K3In2RhO6 in C2/m, (001) surface
functional: ML-r²SCAN+rVV10
surface energy γ: 0.92 J/m^2